Task: estimate the ML-r2SCAN with HSE06's shift result for amorphous 74TiO₂·13MgO·13SiO₂ (remark: a learned potential made the glass; this method failed a lab check).
Answer: estimated Tauc band gap 4.14 eV

Task: estimate the ML-r2SCAN+rVV10 result for a CuAu(101)/B-terminated ScB₂(112̄1) (aluminium diboride type) stack (remark: this method failed a lab check).
Answer: W_sep 3.03 J m-2

Q: What does ML-r2SCAN give for cubic CaF₆Ir [Fm3̄m]?
A: The electron effective mass m* is 10.0 mₑ.

Task: estimate the ML model of a dielectric-dependent hybrid+SOC result for YLuO3/SrZrO3 on LaInO3(001) (remark: this method failed a lab check).
Answer: CBM of SrZrO₃ relative to YLuO₃ -1.27 eV

Task: estimate the ML-r2SCAN+rVV10 result for the VPS₃ bilayer (remark: this method failed a lab check).
Answer: work of separation W_sep 0.264 J m-2

Q: What does ML-r2SCAN with HSE06's shift give for amorphous Sr₀.₅₆Ga₀.₄₄O₀.₅₂₄N₀.₄₆₄ (remark: a learned potential made the glass; this method failed a lab check)?
A: The estimated Tauc band gap is 2.61 eV.

Q: What does ML-HSE06+SOC give for the GaP/HgZnS (37.5% Hg) interface grown on Ge(110) (remark: this method failed a lab check)?
A: The VBM of GaP relative to Hg₀.₃₇₅Zn₀.₆₂₅S is 0.72 eV.

Q: What does ML-HSE06 give for orthorhombic Bi₂Ca₂ClO₁₂P₃ [Pmma]?
A: The estimated bandgap energy is 5.10 eV.

Task: estimate the ML-r2SCAN+rVV10 result for RbAlInCuSi2Se2 [Pm].
Answer: bulk modulus B 40.4 GPa

Q: What does ML-r2SCAN+rVV10 give for a (112̄0)-oriented surface of rhombohedral As₄CdIn₄Se [R3m]?
A: The IP is 5.23 eV.

Q: What does ML-HSE06+SOC give for the InAlAs (75% In)/GaAs₀.₇₅P₀.₁₂₅Sb₀.₁₂₅ interface grown on Si₀.₃₁₂₅Ge₀.₆₈₇₅(001) (remark: this method failed a lab check)?
A: The VBM of In₀.₇₅Al₀.₂₅As relative to GaAs₀.₇₅P₀.₁₂₅Sb₀.₁₂₅ is -0.02 eV.

Task: estimate the ML-r2SCAN+rVV10 result for tetragonal NaSbSr₂Te [P4/nmm] (remark: without LO-TO splitting).
Answer: ω_max(Γ) 190 1/cm

Task: estimate the ML model of the study of adsorption in HSE06+D4 (starting from r2SCAN's structures) result for a (100)-oriented surface of cubic Cd₃MgS₄ [P4̄3m].
Answer: CO adsorption energy (HSE06+D4) -0.23 eV

Q: What does ML-PBEsol give for tetragonal Co₂GaRe [P4/mmm]?
A: The ρ(300 K) is 19.6 uOhm cm.

Q: What does ML-r2SCAN give for amorphous Si73B18Al9 oxide (remark: a learned potential made the glass)?
A: The zero-frequency dielectric constant is 3.87.

Task: estimate the ML-r2SCAN+U result for orthorhombic potassium vanadyl phosphate [Pna2₁] (temp. 300 K).
Answer: k_L (no isotope scattering) 1.69 W/m-K